Q: What does ML-r²SCAN+rVV10 give for CaZrO₃ (100) covered by PtAs₂ (100) (remark: this method failed a lab check)?
A: The work of separation (WoS) is 1.09 J/m².

Task: estimate the ML-HSE06 result for Pb₃La₃O₂ [P-3m1, no. 164].
Answer: predicted band gap Eg 0.00 eV

Q: What does ML-HSEsol give for In2SCl4 [P4/mmm]?
A: The high-frequency relative permittivity is 3.52.

Q: What does ML-HSE06 give for a Mg₂NbN₃(213) slab [I-42m, no. 121] (from the bulk band edges)?
A: The ionization potential (IP) is 4.95 eV.

Q: What does ML-r2SCAN give for Na₂B₂As₂O₇ [P-1, no. 2]?
A: The effective mass (holes) is 5.6 m_0.

Task: estimate the ML-r²SCAN+rVV10 result for monolayer SnO on TiC(100).
Answer: ideal work of separation (unrelaxed) 0.77 J/m²

Task: estimate the ML-r2SCAN result for Be₄P₂S [I-4m2, no. 119].
Answer: low-frequency dielectric constant 11.9

Q: What does ML-r2SCAN give for amorphous Ti46Ir37Hf17 oxide (remark: a learned potential made the glass)?
A: The total dielectric constant (electronic + ionic) is 21.5.

Q: What does ML-r2SCAN give for Bi₀.₈₈Ge₀.₀₉Al₀.₀₃O₁.₅₅ glass (remark: a learned potential made the glass)?
A: The total dielectric constant (electronic + ionic) is 24.2.

Task: estimate the ML-HSE06 result for silicon tantalum oxynitride glass (Si₀.₇₅Ta₀.₂₅O₁.₇₀₈N₀.₂₇₈) (remark: a learned potential made the glass).
Answer: predicted gap with tail states 3.78 eV

Q: What does ML-DD-RSH-CAM give for Ho on Na's site in Cs3NaNp3B2S11 [P21] (remark: further charges may be stable; 4f levels left out)?
A: The acceptor ionization energy (0/−) is 2.99 eV.

Q: What does ML-r²SCAN+rVV10 with HSE06 band edges give for monolayer Bi₂Se₃/Al (111) (remark: this method failed a lab check)?
A: The n-type barrier height is -0.86 eV.

Q: What does ML-r2SCAN give for Zn₂Ga₄NiPt [P-1, no. 2]?
A: The orientation-averaged linear expansion coefficient α(300 K) is 15.6 ×10⁻⁶ K⁻¹.

Q: What does ML-r2SCAN give for LaGa₂Co [Cmcm, no. 63]?
A: The electron-phonon resistivity at 300 K is 72 μΩ-cm.

Task: estimate the ML-r2SCAN result for PuRu₂Si₂ [Pnnm, no. 58].
Answer: predicted band gap Eg 0.00 eV

Q: What does ML-r2SCAN give for Rb₂TcO₆ [P4₂/mnm, no. 136]?
A: The modulus of elasticity in shear is 10.8 GPa.